Surrogate-model predictions for possibly hypothetical materials (not calculations)

[ML-r²SCAN] RhTaTi₂ in P4/mmm, tetragonal: modulus of rigidity (G) = 64 GPa
[ML-r²SCAN] LiGaSn₂La₄O₁₂ in P-4, tetragonal: modulus of rigidity (G) = 58 GPa
[ML-r²SCAN] ScMg in Pm-3m: modulus of rigidity (G) = 30 GPa
[ML-r²SCAN] Ca8Ni2Ag in C2/m: modulus of rigidity (G) = 11 GPa